About these data: all values are estimated by a machine-learned model of the named method and are neither calculated nor measured. Some random noise has been added.

Entry for a vacancy whose nearest neighbours include two Ga in diamond cubic Si (Fd-3m) with niobium at an interstitial site attached: ML-estimated HSE capture energy (drop in energy on adding one neutral interstitial to the neutral cluster) = 2.40 eV.
Turning to substitutional scandium on the Te site directly beside an adsorbed copper atom in MoTe2 monolayer, the ML-estimated HSE binding energy (energy released when two neutral defects form a neutral pair) amounts to 1.4 eV.
Going by ML-estimated r²SCAN, the relaxed separation work (lower of the values for leaving the impurity on the film or on the substrate) for the CoAl(110)/Co-terminated FeSi-type CoSi(111) interface with a sheet density of 6.0e14 fluorine atoms per cm² (remark: not checked against measurements) should be 0.9 J/m^2.
With exchange and correlation described by ML-estimated HSE, the association energy (neutral defects, isolated defects minus complex) for a vanadium interstitial defect neighboring a Re substitutional on Cd in CdTe (cadmium telluride) is 2.7 eV.
The ML-estimated HSE value of the E_bind (neutral pair from neutral constituents, positive = bound) for the Cd-vacancy pair (Cd(Ge)–V(Ge)) in zinc-blende Si0.5Ge0.5 (F-43m, modeled as an ordered alloy) is 2.1 eV.
The value we adopt for the ML-estimated r2SCAN+rVV10 relaxed work of separation of the Ir(001)-on-zircon-type YVO4(100) interface carrying sulfur at an areal density of 11.2 nm^-2 (remark: this method failed a lab check: a work of adhesion's change between two substrates) is about 0.5 J/m^2.
Question: For an interstitial iron atom at the interface of Ge(110) with an overlayer of Ti5Si3 (remark: an idealized interface), what is the segregation energy (energy change on moving the dopant from inside the semiconductor to its most stable interface site) in ML-estimated r²SCAN? Answer: about -3.3 eV.
We report the ML-estimated HSE binding energy (positive if they attract) (between neutral defects) for the In–vacancy complex (In_Al–V_Al) in rhombohedral LAO as 0.0 eV.
For the segregation energy (final minus initial energy as the dopant leaves the semiconductor interior for the best interface site) for an extra lithium atom between lattice sites at the interface of Si(111) with an overlayer of V3Ge (remark: an idealized interface), the ML-estimated r²SCAN value is -0.5 eV.
In the case of a dopant-vacancy complex of composition AlCV in Ge, the total binding energy (neutral cluster relative to all its separate neutral parts, positive if bound) from ML-estimated HSE is 0.9 eV.
Modelling a vacancy–chromium defect pair (V_P–Cr_i) in ZB indium phosphide with ML-estimated HSE, one finds that the binding energy (positive if they attract) (between neutral defects) is about 2.32 eV.
